Machine-learning estimates, not calculations

ML-predicted r2SCAN+rVV10 run on P63/mmc Ru(0001) on P63/mmc Os(10-10) finished: work of separation = 5.65 J/m^2
ML-predicted r2SCAN+rVV10 run on Ba3In2O6(001) on top of CaMg2As2(10-11) finished: work of separation = 1.15 J/m^2
ML-predicted r2SCAN+rVV10 run on Ce(111) on W5Si3(101) (W5Si3 structure) (remark: this method has passed no lab check, and failed one on pairs that react) finished: work of separation = 3.39 J/m^2
ML-predicted r2SCAN+rVV10 run on Mo(110) on top of Ir2Si(100) finished: work of separation = 5.28 J/m^2
ML-predicted r2SCAN+rVV10 run on YPt3(110) on top of PbS(100) (remark: this method failed a lab check: work of separation) finished: work of separation = 2.08 J/m^2
ML-predicted r2SCAN+rVV10 run on Fm-3m HfB12(111) on P63mc MgTe(10-10) (remark: this method failed a lab check: work of separation) finished: work of separation = 0.98 J/m^2
ML-predicted r2SCAN+rVV10 run on Nb(110) on top of CdP2(100) (remark: this method failed a lab check: work of separation) finished: work of separation = 2.34 J/m^2
ML-predicted r2SCAN+rVV10 run on BAs(110) on top of NdScO3(001) finished: work of separation = 1.72 J/m^2
ML-predicted r2SCAN+rVV10 run on NbAs(103) on top of Th(110) finished: work of separation = 2.81 J/m^2
ML-predicted r2SCAN+rVV10 run on ScGe2(010) on top of InP(110) (remark: this method failed a lab check: work of separation) finished: work of separation = 1.35 J/m^2
ML-predicted r2SCAN+rVV10 run on Nb4AlC3(0001) on top of LiCl(100) (remark: this method failed a lab check: work of separation) finished: work of separation = 0.44 J/m^2
ML-predicted r2SCAN+rVV10 run on Cu3Au(110) on top of Tm2O3(110) (remark: this method failed a lab check: work of separation) finished: work of separation = 1.79 J/m^2
ML-predicted r2SCAN+rVV10 run on Ni3Si(111) on top of NbP(001) finished: work of separation = 4.42 J/m^2
ML-predicted r2SCAN+rVV10 run on TaSb2(001) on top of Be(10-10) finished: work of separation = 2.93 J/m^2
ML-predicted r2SCAN+rVV10 run on Fm-3m PtIn2(110) on I-4 BPO4(100) (remark: this method failed a lab check: work of separation) finished: work of separation = 0.4 J/m^2
ML-predicted r2SCAN+rVV10 run on PtTe2(0001) on top of MoP(10-11) finished: work of separation = 1.53 J/m^2
ML-predicted r2SCAN+rVV10 run on MgPd(111) on top of Ga2Te5(101) (remark: this method failed a lab check: work of separation) finished: work of separation = 1.8 J/m^2
ML-predicted r2SCAN+rVV10 run on MgCl2(0001) on top of KErTe2(10-14) finished: work of separation = 0.19 J/m^2
ML-predicted r2SCAN+rVV10 run on ZrB2(10-11) on top of Xe(110) (remark: this method failed a lab check: work of separation) finished: work of separation = 0.31 J/m^2
ML-predicted r2SCAN+rVV10 run on Ru(0001)/Mo2B(101) interface (remark: this method has passed no lab check, and failed one on pairs that react) finished: work of separation = 5.1 J/m^2
ML-predicted r2SCAN+rVV10 run on PtCoO2(0001) on top of TaNi2(001) finished: work of separation = 5.77 J/m^2
ML-predicted r2SCAN+rVV10 run on Pmmn Cu3Al(100) on P4/mmm PdHg(111) finished: work of separation = 2.62 J/m^2
ML-predicted r2SCAN+rVV10 run on Fm-3m LaMg3(110) on Fd-3m PrPt2(110) finished: work of separation = 2.92 J/m^2
ML-predicted r2SCAN+rVV10 run on Pnma PtSi(011) on C2/m Ca3V2O8(100) (remark: this method failed a lab check: work of separation) finished: work of separation = 1.7 J/m^2